# A fitted model's guesses

When As at the Se position (As_Se) in orthorhombic PtSnSe in Pca21, orthorhombic (at the chemical potential limit most favorable to the defect) is calculated with ML-r²SCAN with HSE06 band edges (remark: further charges may be stable), the formation energy (E_F = E_g/2) is 0.60 eV.
We ran ML-r²SCAN+rVV10 with HSE06 band edges on Bi on Ge's site in Cu2CdGeTe4 in I-42m (in the growth that favours it most) (remark: further charges may be stable) and found that its formation energy (E_F = E_g/2) is 1.18 eV.
When monoclinic K9Be7AlH26 in C2, monoclinic is calculated with ML-hybrid DFT (HSE06), the predicted energy band gap is 5.31 eV.
When W3F4 in C2/m is calculated with ML-DFT (r2SCAN), the bulk elastic modulus is 41.3 GPa.
We ran ML-r²SCAN+U on the (100) face of monoclinic PdPb2O6 in C2/c, monoclinic and found that its ionization potential (IP) is 7.29 eV.
When Rh(001) on Sr-ended SrHfO3(101) (orthorhombic perovskite structure) is calculated with ML-r²SCAN+rVV10 (remark: this method failed a lab check), the separation work is 1.42 J/m2.
We ran ML-r²SCAN+rVV10 on Rh(111) on TaSi2(11−21) (C40 structure) (remark: this method failed a lab check) and found that its separation work is 5.09 J/m2.
When the a-In0.7Lu0.3O1.09N0.27/4H-SiC heterojunction is calculated with ML-r²SCAN with hybrid band edges (remark: a learned potential made the glass; this method failed a lab check), the conduction band discontinuity (barrier for electrons) is -1.85 eV.
We ran ML-r²SCAN+U on Ba10Mn3O16 in P-4b2 and found that its ΔH_f is -2.67 eV per atom.
When the GaP/GaAs0.375P0.5625Sb0.0625 interface grown on AlAs(001) is calculated with ML-HSE06 with spin–orbit coupling (remark: this method failed a lab check), the VBO (GaP − GaAs0.375P0.5625Sb0.0625) is -0.20 eV.
When ZnO-Bi2O3 glass (molar ratio 72.6:27.4) is calculated with ML-r²SCAN+rVV10 (remark: a learned potential made the glass), the ΔE_f is -1.38 eV per atom.
When tetragonal Hf4Mn3Au in P4/mmm, tetragonal is calculated with ML-DFT (r2SCAN), the free-carrier plasma frequency is 3.47 eV.
We ran ML-DFT (r2SCAN) on the (102) surface of Li2Au in Pnma and found that its WF is 3.08 eV.
We ran ML-DFT (r2SCAN) on a neutral Y vacancy defect (Vac_Y) in monoclinic YGa in C2, monoclinic (Y-rich regime) and found that its defect formation energy is 3.02 eV.
When hexagonal Ru(10-11) on a B3 BeTe(110) substrate is calculated with ML-r²SCAN+rVV10 with HSE06 band edges (remark: this method failed a lab check), the n-SBH is 1.18 eV.
When the (11-21) face of hexagonal ErCuIn in P-62m, hexagonal is calculated with ML-RPBE, the E_ads(N) from RPBE is -1.19 eV.